Estimates, from a fitted model

Table. ML-estimated static dielectric constant.
Al0.7B0.3N [P63mc], 9.6
ErO3Pt, 14.3
Br2H8MnO4 [P21/c], 5.9
MnSAsO6, 8.1
NiO6SnY2, 15.2
GdTa0.99Ru0.01O4 [C2/c], 17.4
CaNdO4Sc, 21.9
Al0.85Ga0.15N, 9.3
Ca2MgMoO6 [P21/c], 19.8
Co2KO10V3, 9.7
Li8Cs2WN2O5, 9.8
O7Sm4Sn, 19.9
Al0.9In0.1N, 9.7
ErO5Sr2, 15.1
Sr1.8Ba5.2Co6O18, 16.7
ClHoO4Te, 9.3